Within ML-r²SCAN, calcium titanium nickel boride (Ca14TiNiB6) [P-1] is found to have a mean linear thermal expansion at 300 K of 15.3 ppm/K.